At the ML-r²SCAN level, Fe4Y3Si2 [C2/m, no. 12] shows an interband imaginary permittivity ε″ at 1 eV of 33.3.